Ag2InGaS4 (space group I-4)
functional: ML-HSE06 with spin-orbit coupling where it matters, over all directions
electron effective mass: 0.187 m_0

Rb4Sr2Ta3NbO14 (space group Amm2)
functional: ML-DFT-HSE06
estimated VBM–CBM gap: 3.15 eV

Cd(0001)/Li2O(111)
functional: ML-r2SCAN+rVV10 with HSE06 band edges
E_c − E_F at the interface: 4.73 eV

SnCsAsTe glass (atomic ratio Sn:Cs:As:Te = 10:8:8:74)
functional: an ML model of a learned potential
dens.: 5.75 g/cm3